A fitted model's guesses for real and hypothetical materials:

ML-r2SCAN+rVV10 gives AcO(O2) (space group P42/m) a static dielectric constant of 14.4.